Wherever a method is named below, the value is a machine-learned estimate of what it would give, not a calculation or measurement. Some random noise has been added.

Estimated HSE06 capture energy (drop in energy on adding one neutral interstitial to the neutral cluster) for Ni at an interstitial site added to a vacancy whose nearest neighbours include four Se in diamond cubic silicon (Fd-3m, no. 227): 0.81 eV.
Question: For the Ni (111)/zircon-type ZrSiO4 (101) junction incorporating C at 0.45 monolayer coverage (remark: not checked against measurements), what is the film-substrate work of separation (including relaxation, with the impurity remaining on the surface where it is more stable) in estimated r²SCAN? Answer: 1.14 J/m².
We consider a vacancy decorated with two Bi on adjacent substitutional sites in Ge (remark: all defects neutral), for which the estimated HSE06 overall binding energy is about 3.27 eV.
Estimated dopant segregation energy (positive if the dopant prefers the semiconductor interior to every interface site) for one vanadium atom in an interstitial position sitting between the Mo3Ge film and the SiGe (110) surface (remark: an idealized interface) (estimated r²SCAN): -2.28 eV.
System: the Ti interstitial at an interface site in the PdGe/Si (111) stack (remark: an idealized interface); functional: estimated r²SCAN; segregation energy: -1.9 eV.
Property: segregation energy (energy change on moving the dopant from inside the semiconductor to its most stable interface site); system: ErSi (CrB type) on Ge (001) with Nb at an interstitial site at the interface (remark: an idealized interface); estimated r²SCAN value: -1.9 eV.
The estimated r2SCAN+rVV10 data give the film-substrate work of separation (including relaxation, with the impurity remaining on the surface where it is more stable) for an overlayer of In (101) on scheelite-type BaWO4 (001) with 1.25 ML of P at the buried interface (remark: this method failed a lab check: a work of adhesion's change between two substrates) as 0.3 J/m².
The estimated r2SCAN+rVV10 interfacial work of separation (both surfaces relaxed, impurity retained by the one that binds it more strongly) for B-terminated aluminium diboride-type AlB2 (0001) covered first with 11.0 atoms of Mn per square nanometre and then with Cd (0001) (remark: this method has passed no lab check, and failed one on pairs that react) is 2.0 J/m².
According to estimated r2SCAN+rVV10, the relaxed work of separation (impurity left on the energetically preferred surface) for the Au (001)/CuAl2-type Ni2B (112) stack with 13.0 atoms of O per square nanometre between the layers (remark: this method has passed no lab check, and failed one on pairs that react) equals about 0.8 J/m².
Question: For an O–Re defect pair (O(i)–Re(Si)) in Si, what is the binding energy E_b (energy cost of separating the pair) for neutral pair from neutral constituents in estimated HSE06? Answer: 0.4 eV.
With exchange and correlation described by estimated HSE06, the binding energy (positive if they attract) (between neutral defects) for Al on Si's site next to interstitial F in diamond cubic Si (Fd-3m) is 1.6 eV.
With estimated r²SCAN, the interfacial work of separation (both surfaces relaxed, impurity retained by the one that binds it more strongly) for an interface holding Ti at a coverage of 0.15 ML between TiN (001) and La-terminated X1 oxyorthosilicate-type La2SiO5 (010) (remark: not checked against measurements) is 1.5 J/m².
The segregation energy (final minus initial energy as the dopant leaves the semiconductor interior for the best interface site) for Ti at an interstitial site at the buried interface of LaSe-covered Si (111) (remark: an idealized interface), according to estimated r²SCAN, is -1.0 eV.
For a system consisting of the B_i defect at an interface site in the a-Y0.8Al0.2O1.5/Si (001) stack (remark: an idealized interface; a learned potential made the glass), the estimated r²SCAN solute segregation energy (energy with the dopant at its preferred interface site less that with it in the semiconductor) is -2.24 eV.
Q: What is the estimated HSE06 binding energy E_b (positive = bound) for neutral pair from neutral constituents for an iron interstitial defect neighboring silver on a lattice site in germanium (Ge)? A: about 1.41 eV.
If estimated r2SCAN+rVV10 is used for a film of TiAl (101) on rhombohedral trifluoride-type AlF3 (01-12) with an amount of H equivalent to 1/3 ML at the interface (remark: this method failed a lab check: a work of adhesion's change between two substrates), the resulting relaxed work of adhesion is 0.9 J/m².
The estimated HSE06 number for the capture energy (drop in energy on adding one neutral interstitial to the neutral cluster) of a single In3V defect in diamond-cubic Ge (Fd-3m) after capturing Ru at an interstitial site is 1.49 eV.
